Estimated by a model fitted to DFT

* ferroelectric orthorhombic HfO2, substitutional B on the Hf site directly beside Zr substituting for Hf: ML-HSE06 binding energy of the complex formed via B_Hf(+1) + Zr_Hf(0) → B_Hf–Zr_Hf(+1) 0.09 eV
* 4H-SiC (P63mc), In_C-Si_C pair: estimated HSE06 binding energy of the neutral pair 0.31 eV